All values below are estimates from a machine-learned model of what the named method would give, not calculations or measurements. Some random noise has been added.

We report the estimated DFT-r2SCAN relaxed separation energy per unit area for Pd(111) on delafossite-type PdCoO$_2$(01$\bar{1}$2) with 8.7 O atoms per square nanometre where the two meet (remark: not checked against measurements) as 0.9 J/m^2.
For the Pt$_3$Sn(111)/wolframite-type InTaO$_4$(010) junction incorporating 1/3 ML of C (remark: not checked against measurements), we find the estimated DFT-r2SCAN relaxed work of adhesion to be about 0.9 J/m^2.
In this work, the work of separation after relaxation for the RuAl(110)/α-MoB-type MoB(112) interface with C impurities at 3.9e14 cm⁻² (remark: this method has passed no lab check, and failed one on pairs that react) at the estimated r²SCAN+rVV10 level is about 4.3 J/m^2.
Applied to the Na(110)/Si-terminated FeSi-type CoSi(111) junction incorporating F at an areal density of 9.0 nm^-2 (remark: not checked against measurements), estimated DFT-r2SCAN gives the interfacial work of separation (both surfaces relaxed, impurity retained by the one that binds it more strongly) as 1.43 J/m^2.
